At the ML-r²SCAN level, ZrNb2MnFe4 (R3m) shows a CIELAB lightness L* of 81.2. At the ML-r²SCAN level, LaMg4Co (Pmma, no. 51) shows a CIELAB lightness L* of 82.5. According to ML-r²SCAN, Rh12Si5 (I4/m) has a CIELAB lightness L* of 81.7. At the ML-r²SCAN level, LaRu4Pt (C2/m, no. 12) shows a CIELAB lightness L* of 84.6. According to ML-r²SCAN, Sr3LaMgGa4 (P42/mmc) has a CIELAB lightness L* of 81.2. At the ML-r²SCAN level, Ce3Ni4Zn4 (Immm) shows a CIELAB lightness L* of 81.6. At the ML-r²SCAN level, Ca3La2ZrIn12Ni6 (Amm2, no. 38) shows a CIELAB lightness L* of 79.0. At the ML-r²SCAN level, TaPdIn2 (C2/m, no. 12) shows a CIELAB lightness L* of 79.2. According to ML-r²SCAN, BaSr2CaCu (P4/mmm, no. 123) has a CIELAB lightness L* of 80.4. At the ML-r²SCAN level, La4Al20NiAg3 (C2/m) shows a CIELAB lightness L* of 83.8. At the ML-r²SCAN level, Zn2PtCuAl4 (Amm2, no. 38) shows a CIELAB lightness L* of 82.0. At the ML-r²SCAN level, ZrRuB2 (Pnma, no. 62) shows a CIELAB lightness L* of 77.6.